Surrogate-model predictions for possibly hypothetical materials (not first-principles results)

Crystal & Theory & Remark & Result \\
\hline
SrSnxGe1−xO3 (x = 0.75)/YLuO3 heterojunction, strained to SrTiO3 (001) & an ML model of a dielectric-dependent hybrid + spin-orbit coupling & this method failed a lab check & conduction band offset of YLuO3 with respect to SrSn0.75Ge0.25O3 3.37 eV \\
KNbO3/KxAg1−xNbO3 (x = 0.5) heterojunction, strained to Ba0.5Pb0.5TiO3 (001) & an ML model of a dielectric-dependent hybrid + spin-orbit coupling & this method failed a lab check & conduction band offset of K0.5Ag0.5NbO3 with respect to KNbO3 0.08 eV \\
LaIn0.5Y0.5O3/SrZr0.25Sn0.75O3 on BaSn0.5Ti0.5O3(001) & an ML model of a dielectric-dependent hybrid + spin-orbit coupling & this method failed a lab check & conduction band offset of SrZr0.25Sn0.75O3 with respect to LaIn0.5Y0.5O3 -1.58 eV \\
LaGaxIn1−xO3 (x = 0.25)/KNbO3 heterojunction, strained to GdScO3 (001) & an ML model of a dielectric-dependent hybrid + spin-orbit coupling & this method failed a lab check & conduction band offset of KNbO3 with respect to LaGa0.25In0.75O3 -2.26 eV \\